formula	theory	remark	estimated Tauc gap [eV]
amorphous Si85Y15 oxynitride with 50% N	ML-r²SCAN with HSE06's shift	a learned potential made the glass; this method failed a lab check	4.78
amorphous Mo oxynitride with 16% N	ML-r²SCAN with HSE06's shift	a learned potential made the glass; this method failed a lab check	3.42
non-crystalline Nb0.32Si0.1Se0.58	ML-r²SCAN with HSE06's shift	a learned potential made the glass; this method failed a lab check	1.86
non-crystalline Ga0.15Ge0.45Te0.31Se0.09	ML-r²SCAN with HSE06's shift	a learned potential made the glass; this method failed a lab check	0.56